Surrogate-model predictions

alpha-quartz SiO2 in P3221, vacancy of Si next to interstitial F by ML-HSE (remark: shallow levels aren't counted) => ε(+/0) − E_v 1.54 eV
HfO2 in Pca21, Mn on Hf's site next to interstitial Be by estimated HSE (remark: shallow levels aren't counted) => ε(-/3-) − E_v 5.22 eV
3C-CSi in F-43m, #216, sulfur-on-carbon substitution neighboring a platinum-on-silicon substitution by ML-predicted HSE (remark: shallow levels aren't counted) => ε(+/0) − E_v 1.02 eV